Every entry in this file is a machine-learned estimate of what the listed functional would return, not a calculated or measured result. Some random noise has been added.

Q: What is the estimated HSE06 pair binding strength (energy by which the neutral pair lies below its separate neutral constituents) for one Ag atom in an interstitial position paired with Br substituting for Ge at nearest-neighbour distance in Ge? A: about 1.7 eV.
The value we adopt for the estimated HSE06 neutral-interstitial binding energy of a single Al interstitial trapped by the Si3V complex in Ge is 5.8 eV.
Checked the estimated HSE06 neutral-state binding energy for a single B interstitial directly beside a single Ba atom replacing Si in Si (Fd-3m) and got 3.26 eV.
The neutral-interstitial binding energy obtained with estimated HSE06 for the Mn_i defect bound to a vacant site bordered by one P in substitutional positions in germanium is 4.3 eV.
